Estimates, from a fitted model

Table. ML-estimated thermal conductivity [W/(m K)].
SrPdP: 19.6
BS3Sc: 5.4
KO8TbW2: 2.85
CrGaS5SnSr: 0.86
Zn0.7Hg0.3Se: 1.47
H4K2O10P4Pt: 2.06
P4Si3Co: 11.0
CuCo0.76Sn1.24S4 (Fd-3m): 1.38
GeO4Y2: 3.11
Ag2EuSe4Sn: 0.53
CsS3TbZn: 1.18
Ag3LiO9PTb3: 1.25
FeHoSb (F-43m): 4.10
Ge3N3.41S0.3O0.22 (Fd-3m): 14.3
Cd0.6Hg0.4Te: 1.03
CsInO2: 3.02
Ca1.004Mg0.982Ni0.011Cd0.0001Zn0.0029C2O6: 5.6
CsO8Se2Y: 1.95
SnRuBr7: 0.95
K3ZrF7: 1.14
Ca0.82Sr0.18F2: 4.32
Al0.31Ga0.69N: 32.9
Cu0.55Ag0.4NaTe2: 4.92
Li2SnTe3: 1.81